Within ML-r²SCANh, Ca₃Sm₂O₆ (I4/mmm) is found to have an E_form of -3.30 eV atom⁻¹. Bi on Ge's site in Ge5Si11 (P1) (in the growth that favours it most) was studied in ML-r²SCAN with HSE06 band edges (remark: further charges may be stable), where its formation energy ΔE_f with the Fermi level at the center of the bandgap equals 1.53 eV. Cmcm NiB(111) on R-3m B6O(0001) was studied in ML-r²SCAN+rVV10 (remark: this method failed a lab check), where its work per unit area to separate the interface into two free surfaces equals 3.70 J m⁻². Ba₂Cr₂Te₄O₁₁Br₂ (P1) was studied in ML-r²SCAN+U, where its E_form equals -1.85 eV atom⁻¹. the GaSb₀.₆₈₇₅As₀.₃₁₂₅/Al₀.₂₅In₀.₇₅P heterojunction on a (001) GaAs substrate was studied in ML-HSE06 + spin-orbit coupling (remark: this method failed a lab check), where its E_c(In₀.₇₅Al₀.₂₅P) - E_c(GaAs₀.₃₁₂₅Sb₀.₆₈₇₅) equals 0.02 eV. Within ML-r²SCAN+rVV10 with HSE06 band edges, Cmcm CaTi2O4(001) on Cmc21 Ge2N2O(100) (remark: this method failed a lab check) is found to have an E_c − E_F at the interface of 1.54 eV. Within ML-r2SCAN meta-GGA, CaAl₂ThO₆ (Pmc2₁) is found to have a static dielectric constant κ of 21.2. Within ML-r²SCAN+rVV10, MnHfTe3 (P21/m) is found to have a m_h* of 0.55 m₀. Nd₆CoS₅ (C2/m) was studied in ML-HSE06 hybrid DFT (remark: 4f levels left out), where its estimated bandgap equals 0.00 eV. Within ML-r2SCAN meta-GGA, the (121) surface of CdSc₂O₄ (Pnma) is found to have a surface energy γ of 1.26 J m⁻². Cs₃Tl₂Cl₅ (P1) was studied in ML-r²SCAN and r²SCAN+rVV10, where its high-frequency dielectric constant ε_∞ equals 2.97. Within ML-r2SCAN meta-GGA, ordered Zr₃Si₀.₅Ge₀.₅O₈ (P3m1) is found to have a static dielectric constant κ of 21.0. Within ML-r²SCAN+rVV10, a-Si–As (58 at.% Si and 42 at.% As) (remark: a learned potential made the glass) is found to have an E_form of 0.04 eV atom⁻¹. a hexagonal NbN(10-11) contact to tetragonal Ga₂AsP(100) [zincblende (110)] was studied in ML-r²SCAN+rVV10 with HSE06 band edges (remark: this method failed a lab check), where its E_c − E_F at the interface equals 1.11 eV. A Na-on-Ca substitution in α-calcium difluoride was studied in ML-r2SCAN meta-GGA (remark: further charges may be stable), where its (+/0) level relative to the valence band maximum equals 1.04 eV. Within ML-r2SCAN meta-GGA, Mn4Nb2In3Fe5Ag (Cm) is found to have a shear modulus of 47.8 GPa. Within ML-r²SCAN, quasi-harmonic to first order, Zr₂CrRuGe (R3m) is found to have an average linear CTE at 300 K (r2SCAN) of 8.4 ×10⁻⁶ K⁻¹. GdPt₂TaV₈O₂₈ (Pc) was studied in ML-r2SCAN meta-GGA, where its incompressibility equals 36.8 GPa. Within ML-r2SCAN meta-GGA, La₄NdYTeO₆ (Cm) is found to have a high-frequency dielectric constant ε_∞ of 9.4. Within ML-r2SCAN meta-GGA, YTa7O19 (P-6c2) is found to have a shear modulus of 53 GPa. Within ML-GW (G0W0 from r²SCAN), CrTiTaO₆ (P4₂nm) is found to have an estimated bandgap of 2.88 eV. Within ML-r2SCAN meta-GGA, GaAlTe₃ (Cc) is found to have an effective mass of electrons of 0.37 m₀. Hf₂Ti₆N₈Te (Cmmm) was studied in ML-r2SCAN meta-GGA, where its incompressibility equals 179 GPa. Within ML-r2SCAN meta-GGA, a-SiSrOx (Si:Sr = 69:31) (remark: a learned potential made the glass) is found to have an E_form of -3.06 eV atom⁻¹. Within ML-r²SCAN+rVV10, a cubic ErSb(100)/fcc Au(100) stack, lattice match 2 (remark: this method failed a lab check) is found to have a work per unit area to separate the interface into two free surfaces of 1.83 J m⁻². Within ML-r²SCAN+rVV10, Ce4H3KN2O4 (C2/c) is found to have a m_h* of 6.8 m₀. Y₄O₂(BO₄)(BO₃) (Cmc2₁) was studied in ML-HSE06 hybrid DFT, where its estimated bandgap equals 6.19 eV. Within ML-r²SCAN+rVV10, a-TiKInOx (Ti:K:In = 66:27:7) (remark: a learned potential made the glass) is found to have a mass density ρ_m of 3.71 g cm⁻³. Pd₁₇Ge₄S₄ (P4mm) was studied in ML-r²SCAN+rVV10, where its estimated bandgap equals 0.00 eV. Within ML-HSE06 hybrid DFT, CaEr4S7 (Cm) is found to have a high-frequency dielectric constant ε_∞ of 5.88. The (100) surface of C₂H₅N₃S₂ (P2₁/c) was studied in an ML model of the study of adsorption in HSE06+D4 (starting from r²SCAN's structures), where its adsorption energy ΔE_O calculated with HSE06+D4 equals 2.03 eV. Within ML-r2SCAN meta-GGA, a neutral Cu monovacancy in Cs₂₀Li₂Cu₈TiNb₈VTe₄₀ (C2) (Cu-rich) is found to have an energy of formation of 0.93 eV.